Estimates, from a fitted model

Columns: ML-estimated static dielectric constant; ML-estimated coefficient of linear thermal expansion [10⁻⁶/K]
SmScS3: 21 12
Ce3Ta3Ti5O22: 52 7.4
TlNb2HO7: 33 9
GaPrBaO4: 19 11
La2MgCO6: 18 12
Ba2CdH6O6: 13 17
SnHfO4: 16 3.6
CrI9N4: 7.2 30
Ba1.9Sr0.1YbNbCe0.018O6.036: 35 9
Al3InSr3O9: 10 7.3
LiCCl5: 4.5 41
NdYSe3: 19 12
CrZnAs2O7: 9 7.6
BaSi3SnS9: 10 9
K2As2Ti3O10: 34 13
PbIn2O4: 21 11